amorphous SiO2/HfO2 with an oxide layer of 75% Bi and 25% In / ML-DFT-r2SCAN (remark: a learned potential made the glass; this method failed a lab check; the HfO2 is largely crystalline) / ΔVt -0.586 V